Estimates, from a fitted model

For each compound: ML-estimated band gap [eV]; ML-estimated formation enthalpy [eV/atom]; ML-estimated thermal expansion coefficient α [10⁻⁶/K]; ML-estimated Debye temperature [K]; ML-estimated bulk modulus [GPa]
Ba4ScAgO6: 3.4, -2.84, 11.3, 298, 90
SmGd(PO4)2: 7.4, -3.36, 7.7, 474, 130
Ba4Si3S9Cl2 (space group P63, #173): 3.8, -1.83, 16.1, 232, 33
Bi2Se2.94S0.06: 0.42, -0.28, 15.1, 176, 40
H2BaGeS4: 3.6, -0.97, 15.0, 249, 32
BeGa2Te0.8S3.2: 3.1, -0.90, 8.2, 333, 57
RbPbBr0.13F2.87: 4.3, -2.53, 23.2, 183, 30
Fe0.98Ni0.02Te: 0.55, -0.12, 17.1, 192, 33